compound & symmetry & theory & average ħω_LO [meV] \\
\hline
CaFH & C2/m, No. 12 & ML-r2SCAN meta-GGA & 80.6 \\
Mg$_{2}$O$_{4}$Sn & Imma, No. 74 & ML-r2SCAN meta-GGA & 77.9 \\
Ce2PNO8F2 & Pnma & ML-r2SCAN meta-GGA & 56.6 \\
AlLaSr$_{2}$Te$_{5}$ & Cmc2$_{1}$, No. 36 & ML-r2SCAN meta-GGA & 17.8 \\
Cs$_{2}$F$_{6}$PdZn & Fm$\bar{3}$m, No. 225 & ML-r2SCAN meta-GGA & 40.3 \\
Al$_{3}$CaInO$_{7}$ & P2$_{1}$, No. 4 & ML-r2SCAN meta-GGA & 54.9 \\
Cl$_{4}$Cs$_{2}$O$_{13}$ & I4/mmm, No. 139 & ML-r2SCAN meta-GGA & 19.5 \\
ClTl & Cmcm, No. 63 & ML-r²SCAN+rVV10 and r²SCAN & 21.5 \\
Al$_{6}$Ca$_{4}$O$_{13}$ & Amm2, No. 38 & ML-r2SCAN meta-GGA & 59.7 \\
Ga$_{2}$O$_{6}$TiZn & P1, No. 1 & ML-r2SCAN meta-GGA & 73.2 \\
TlSn2Br5 & I4/mcm & ML-r²SCAN+rVV10 and r²SCAN & 15.4 \\
AgO$_{6}$SbSr$_{3}$ & R$\bar{3}$c, No. 167 & ML-r2SCAN meta-GGA & 51.8 \\
La$_{3}$NSe$_{3}$ & C2/m, No. 12 & ML-r²SCAN+rVV10 and r²SCAN & 30.9 \\
AlCu$_{2}$S$_{2}$ScSe$_{2}$ & C2, No. 5 & ML-r2SCAN meta-GGA & 38.1 \\
AgBaErSe$_{3}$ & Cmcm, No. 63 & ML-r2SCAN meta-GGA & 21.7 \\
Ag2AlScSe4 & Pmn21 & ML-r²SCAN+rVV10 and r²SCAN & 28.1 \\
Sc7CrSiMo7O17 & C222 & ML-r2SCAN meta-GGA & 66.1 \\
Er$_{3}$LaS$_{6}$ & P2$_{1}$/m, No. 11 & ML-r2SCAN meta-GGA & 36.8 \\
OSe$_{2}$Zn$_{3}$ & Cc, No. 9 & ML-r2SCAN meta-GGA & 40.0 \\
Ba$_{3}$Fe$_{4}$La$_{2}$O$_{12}$ & P3m1, No. 156 & ML-r²SCAN+rVV10 and r²SCAN & 56.7 \\
F$_{6}$NaSb & R$\bar{3}$, No. 148 & ML-r2SCAN meta-GGA & 42.3 \\
GeO$_{12}$Se$_{3}$Zn & R3c, No. 161 & ML-r2SCAN meta-GGA & 58.3 \\
Na$_{2}$O$_{3}$Sn & C2/c, No. 15 & ML-r2SCAN meta-GGA & 64.3 \\
PrVO4 & I41/amd & ML-r2SCAN meta-GGA & 59.4 \\
AlAsO$_{5}$Zn & C2/c, No. 15 & ML-r2SCAN meta-GGA & 67.7 \\
BaYON & Pca21 & ML-r2SCAN meta-GGA & 53.2 \\
TlBiHfTiO6 & R3m & ML-r2SCAN meta-GGA & 57.9 \\
BiScTe3 & R3m & ML-r²SCAN+rVV10 and r²SCAN & 18.3 \\
W2LiS4Se2 & P3m1 & ML-r²SCAN+rVV10 and r²SCAN & 35.5 \\
Bi$_{4}$Cu$_{3}$La$_{3}$ & I$\bar{4}$3d, No. 220 & ML-r2SCAN meta-GGA & 14.6 \\
Al$_{4}$La$_{4}$O$_{15}$SrTi & Cmmm, No. 65 & ML-r2SCAN meta-GGA & 71.1 \\
InNb$_{8}$O$_{24}$Sc$_{7}$ & P$\bar{4}$, No. 81 & ML-r2SCAN meta-GGA & 59.7 \\